Learned estimates of DFT results for possibly hypothetical materials (not first-principles results):

| compound | space group | case | theory | remark | result |
|---|---|---|---|---|---|
| Dy2ScBWO10 | P2_1/c, monoclinic | - | ML-r2SCAN+U | 4f levels left out | predicted energy band gap 3.12 eV |
| C20H20Cl2N4PtSe4 | P-1, triclinic | - | ML-r2SCAN+rVV10 | - | formation energy -0.06 eV/atom |
| K2La2IrO7 | R-3c, rhombohedral | - | ML-PBEsol+U | - | static relative permittivity 19.5 |
| Cu2Al2Te3Se | C2, monoclinic | Si atom occupying an Al lattice site | ML-r2SCAN+rVV10 with HSE06 band edges | further charges may be stable | ε(+/0) − E_v 1.30 eV |
| In2RhBi2 | C2/m, monoclinic | - | ML-r2SCAN+rVV10 | - | predicted energy band gap 0.00 eV |
| Be4AlC2N | P3m1, trigonal | H in an interstitial position | an ML model of the study of a defect (r2SCAN+rVV10, against HSE06's band edges) | further charges may be stable | energy of formation of the defect with the Fermi energy at the gap centre, in the growth limit that favours it 2.15 eV |
| amorphous Si51F33Y16 oxide | - | - | ML-r²SCAN | a learned potential made the glass | energy of formation -3.10 eV/atom |
| Al8As7P | F-43m, cubic | - | ML-r2SCAN+rVV10 | - | direction-averaged coefficient of linear thermal expansion (CLTE) at 300 K 4.1 ppm/°C |